## ordered HgTe₀.₇₅S₀.₂₅ (R3m, rhombohedral)
ML-r²SCAN results
density of states at the Fermi level: 0.0139 per eV per atom

## SrB₂S₄ (Fddd, orthorhombic)
ML-r²SCAN results
band-gap shift per unit pressure: -35 meV/GPa

## κ-alumina, Al-site Ti (Ti_Al)
ML-HSE results
remark: further charges may be stable
E_c − ε(+/0): 3.01 eV

## Pd₅AuSe₈ (F4̄3m, cubic)
ML-r²SCAN results
bare conduction-electron plasma energy E_p: 2.66 eV

## NaMnAsO₃ (P6̄, hexagonal), for T = 300 K
ML-r²SCAN+U results
median mean free path Λ of thermal energy carriers: 9.9 nm

## LaAl₂Ge₂ (P4/nmm, tetragonal)
ML-r²SCAN results
lowest principal unscreened plasma frequency: 2.17 eV

## palladium tetrafluoride (PdF₄) (I4₁/amd, tetragonal)
ML-r²SCAN results
atomization energy per atom: 2.87 eV per atom

## AlY₇O₁₂ (I2₁2₁2₁, orthorhombic), neutral Y-site vacancy (V_Y), at the Y-rich extreme
ML-r²SCAN results
formation energy without structural relaxation: 15.7 eV

## Ca₂Ag₃GaAl₄ (P4̄m2, tetragonal)
ML-r²SCAN results
B/G ratio: 2.92

## Al₂SnO₄ (Ama2, orthorhombic)
ML-r²SCAN results
hole density-of-states effective mass: 5.9 m0

## Sc₇CrB₁₆ (P6̄, hexagonal)
ML-r²SCAN results
B/G ratio: 1.003

## Sc₆FeAl₂ (P6̄2m, hexagonal)
ML-r²SCAN results
θ_D: 412 K